Crystal & Functional & Remark & Work of separation [J/m²] \\
\hline
P4/mbm Mo3B2(100) on Cmcm HfSi2(001) & ML-r2SCAN+rVV10 & this method failed a lab check & 4.18 \\
Sr (0001) grown on BaSnO3 (110), coincidence cell 4 & ML-r2SCAN+rVV10 & this method failed a lab check & 2.73 \\